Estimates, from a fitted model

Columns: ML-estimated band gap [electronvolts]; ML-estimated Debye temperature [kelvin]
BiOCl0.74Br0.26 is 3.0 192
Mo2P2O9 is 2.0 494
NdCd3As3 is 0.45 229
ZrAlAgS4 is 1.9 277
BaLi2TiO4 is 5.0 425
In0.58Ga0.42P is 1.9 346
K2Mg3Se4 is 3.6 233
Sr3Y0.99La0.01RhO6 (R-3c, No. 167) is 2.6 431